Approximate values from a learned model for materials that may not exist

Calculations on a (11-20)-oriented surface of Ag₄Co₃Mn₄TiS₁₆ [#160] with ML-RPBE yield an OH adsorption energy using the revised PBE functional of Hammer, Hansen and Nørskov of 0.22 eV.
Calculations on a-As₅₄Ge₄₆ with ML-r2SCAN+rVV10 (remark: a learned potential made the glass) yield a formation energy per atom (E_form) of 0.07 eV/atom.
With ML-r2SCAN+rVV10 with HSE06 band edges, we obtain for Cd(0001) deposited on NaTaO₃(001) an n-type SBH of 0.11 eV.
Calculations on ML BiOI supported on Tl(10-10) with ML-r2SCAN+rVV10 with HSE06 band edges (remark: this method failed a lab check) yield an n-type SBH of -0.54 eV.
Calculations on a-SiO₂ with a Ru₃Au metal gate with ML-DFT-r2SCAN (remark: a learned potential made the glass; this method failed a lab check) yield an effective work function of 4.53 eV.
Calculations on Co replacing Ga in AlGaNa₂O₄ [#82] with an ML model of the study of a defect (r2SCAN, against HSE06's band edges) (remark: further charges may be stable) yield a ΔHf of the defect at EF = E_VBM + Eg/2 in its most favorable growth limit of 0.51 eV.
With ML-r2SCAN+rVV10, averaged at 300 K, we obtain for Al₂MgTe₂Se₂ [#166] an average hole effective mass of 1.61 m0.
Calculations on Cr(110) deposited on ZnF₂(110) with ML-r2SCAN+rVV10 with HSE06 band edges yield an n-type SBH of 1.46 eV.
With ML-DFT-r2SCAN, we obtain for a-La₀.₅₆Al₀.₄₄O₀.₆₁N₀.₅₉ (remark: a learned potential made the glass) an εs of 22.1.
Calculations on MoNi4 on 4H-SiC(0001) with ML-r2SCAN with HSE06 band edges (remark: this method failed a lab check) yield an n-type SBH of 1.54 eV.
With ML-DFT-r2SCAN, we obtain for a-Al₀.₅Ge₀.₅O₁.₁₃N₀.₄₂ (remark: a learned potential made the glass) a formation energy per atom (ΔEf) of -2.11 eV/atom.
With ML-DFT-r2SCAN, we obtain for Mg27AlSn15RhAu2 [P-3m1] an estimated band gap of 0.00 eV.
Calculations on a stack with a mixed oxide of aluminum (50%) and magnesium (50%) between amorphous SiO₂ and amorphous HfO₂ with ML-DFT-r2SCAN (remark: a learned potential made the glass; this method failed a lab check; the HfO2 is largely crystalline) yield a threshold voltage shift ΔVth of -0.129 V.
Calculations on amorphous As79Hf16Zr5 oxide with ML-DFT-r2SCAN (remark: a learned potential made the glass) yield an εs of 9.7.
With ML-r2SCAN+rVV10 with HSE06 band edges, we obtain for Sc(0001) deposited on baddeleyite-structured ZrO₂(−111) an n-type SBH of 0.86 eV.
With ML-r2SCAN and r2SCAN+rVV10, we obtain for Rb₃BAs₂ [#15] a static relative permittivity of 7.9.
Calculations on ML BiOBr supported on Au(110) with ML-r2SCAN+rVV10 yield an unrelaxed work of separation W_sep of 0.45 J m⁻².
Calculations on Cd₂SeTe(110) contacted by V₃Rh with ML-DFT-r2SCAN yield an interface energy of 1.24 J m⁻².
With an ML model of a learned potential, we obtain for a-S₄₈Ge₂₈Si₂₄ a density of 2.50 g/cm³.
With ML-r2SCAN+rVV10, we obtain for a-Si₀.₅₆Mg₀.₄Y₀.₀₄O₀.₆₆N₀.₆₁ (remark: a learned potential made the glass) a density of 3.01 g/cm³.
Calculations on C₁₃H₁₆F₃NS [#2] with ML-r2SCAN+rVV10 yield a conduction-band effective mass of 6.3 m0.
Calculations on Bi(0001) on PdSi(011) (MnP structure) with ML-r2SCAN+rVV10 (remark: this method failed a lab check) yield an interfacial work of separation of 0.92 J m⁻².
Calculations on the GaAs/In₀.₀₆₂₅Al₀.₇₅Ga₀.₁₈₇₅As₀.₅P₀.₅ heterojunction on a (001) GaAs substrate with ML-HSE06+SOC (remark: this method failed a lab check) yield a barrier height for holes going from the first layer to the second layer of 0.61 eV.
With an ML model of a dielectric-dependent hybrid+SOC, we obtain for the LaAlO₃/Ba₀.₅Sr₀.₅TiO₃ heterojunction on a (001) CaTiO₃ substrate (remark: this method failed a lab check) a barrier height for electrons going from the first layer to the second layer of -2.00 eV.